Estimated by a model fitted to DFT

## Si-I, defect pair of a Fe interstitial defect and a vanadium interstitial defect
estimated HSE06 hybrid DFT results
pair binding energy (> 0 is attractive) for neutral defects: 0.74 eV